# Machine-learning estimates for real and hypothetical materials

Calculations on a neutral vacancy on the Ir sublattice (V(Ir)) in Ir₅P₂ (No. 15) (μ_Ir at the Ir-rich limit) with ML-r2SCAN meta-GGA yield a formation energy of 0.49 eV.

Calculations on the Sr-ended SrMoO₃(001)–Pt(111) interface with ML-r2SCAN+rVV10 (remark: this method failed a lab check) yield a work of separation of 1.87 J/m².